Values estimated by a neural network for materials that may not exist (not simulated directly):

We ran ML-r2SCAN with HSE06 band edges on ZnO(000-1) contacted by WRh3 (remark: this method failed a lab check) and found that its Schottky barrier to the conduction band is 0.2 eV.
When GaN(10-10) contacted by NiSb2 is calculated with ML-r2SCAN with HSE06 band edges (remark: this method failed a lab check), the Schottky barrier to the conduction band is 1.1 eV.
When ZnTe(110) contacted by ScZn is calculated with ML-r2SCAN with HSE06 band edges (remark: this method failed a lab check), the Schottky barrier to the conduction band is 0.8 eV.
We ran ML-r2SCAN with HSE06 band edges on ErZn12 on Si(110), with segregated Y (remark: this method failed a lab check; 4f levels left out) and found that its Schottky barrier to the conduction band is 0.4 eV.
When Os on SiGe(001) is calculated with ML-r2SCAN with HSE06 band edges (remark: this method failed a lab check), the Schottky barrier to the conduction band is 0.7 eV.
We ran ML-r2SCAN with HSE06 band edges on Pt2Ga3 on Si(001), with segregated Zr (remark: this method failed a lab check) and found that its Schottky barrier to the conduction band is 0.5 eV.
When GaN(000-1) contacted by RhPb is calculated with ML-r2SCAN with HSE06 band edges (remark: this method failed a lab check), the Schottky barrier to the conduction band is 2.2 eV.
We ran ML-r2SCAN with HSE06 band edges on LaTe on InP(001) (remark: this method failed a lab check) and found that its Schottky barrier to the conduction band is 0.2 eV.
We ran ML-r2SCAN with HSE06 band edges on Pt2Si on AlN(10-10) (remark: this method failed a lab check) and found that its Schottky barrier to the conduction band is 2.6 eV.
We ran ML-r2SCAN with HSE06 band edges on Si(001) contacted by Fe3Ge (remark: this method failed a lab check) and found that its Schottky barrier to the conduction band is 0.5 eV.
When Si(111) contacted by Hf5Sn3, with interfacial W is calculated with ML-r2SCAN with HSE06 band edges (remark: this method failed a lab check), the Schottky barrier to the conduction band is 0.4 eV.
We ran ML-r2SCAN with HSE06 band edges on N-terminated diamond(111) contacted by PdCu3 (remark: this method failed a lab check) and found that its Schottky barrier to the conduction band is 0.8 eV.
When Ge(110) contacted by NbRh3 is calculated with ML-r2SCAN with HSE06 band edges (remark: this method failed a lab check), the Schottky barrier to the conduction band is 0.6 eV.
We ran ML-r2SCAN with HSE06 band edges on H-terminated diamond(111) contacted by FeB4 (remark: this method failed a lab check) and found that its Schottky barrier to the conduction band is 4.9 eV.
When Si(111) contacted by TaPt3 is calculated with ML-r2SCAN with HSE06 band edges (remark: this method failed a lab check), the Schottky barrier to the conduction band is 0.7 eV.
When Ge(110) contacted by TiOs is calculated with ML-r2SCAN with HSE06 band edges (remark: this method failed a lab check), the Schottky barrier to the conduction band is 0.4 eV.